These calculated values have been blurred a little, so none is exact

Within approximate HSE06, C_i [+4] in HfO2 [P21/c] (monoclinic) is found to have an activation energy for migration (along [0 0 1]) of 0.96 eV.